Approximate values from a learned model for known or invented materials.

ML-r2SCAN+rVV10 with HSE06 band edges run on Ag(001)/MgF2(110) (rutile type) stack finished: barrier height ΦBn = 2.63 eV